Estimates, from a fitted model

For each compound: ML-estimated elastic constant C13 [GPa]; ML-estimated bulk modulus [GPa]; ML-estimated enthalpy of formation [eV/atom]; ML-estimated highest phonon frequency [cm⁻¹]
La0.95Ce0.05Fe12B6, 101, 190, -0.25, 600
Ta$_2$NbCo$_2$C, 154, 270, -0.43, 600
Ba3Ti2O7, 70, 100, -3.4, 730
TlLu, 55, 63, -0.42, 100
Na$_8$CeO$_6$, 32.7, 58, -2.0, 480
YNi2B2O (space group I4/mmm), 120, 190, -1.2, 820
AlNaS$_2$, 28.5, 34, -1.5, 480
HoLi$_2$, 17.5, 22, 0.02, 300
Eu$_2$As$_2$BiBrO$_7$, 41.0, 72, -2.2, 740
Ga$_{0.06}$Si$_{0.94}$, 52, 90, -0.01, 530
VBO$_4$, 32.1, 34, -2.4, 1200
Ba$_4$Tl$_2$Ag$_2$PbO$_{10}$, 67, 90, -1.7, 580
Sr2HoHg3, 36.5, 42, -0.57, 130
Mo$_5$SiMg$_2$, 108, 180, -0.15, 430
tetragonal TbOF (space group P4/nmm), 86, 140, -4.2, 520
Mg$_{0.44}$Mn$_{0.56}$O$_3$Ti, 103, 170, -3.0, 720
Te$_2$HgO$_7$, 70, 110, -0.9, 790
tetragonal Al$_{0.95}$Ga$_{0.05}$VS$_4$ (space group I$\bar{4}$), 16.7, 22, -0.9, 530
FeCS$_3$, 19.5, 40, -0.24, 1100
CePt$_3$, 137, 170, -0.9, 170
CeOs2Si2 (space group I4/mmm), 103, 150, -0.71, 430
GaNO4, 25.9, 28, -0.9, 1500
AlPSe$_4$, 18.4, 21, -0.53, 480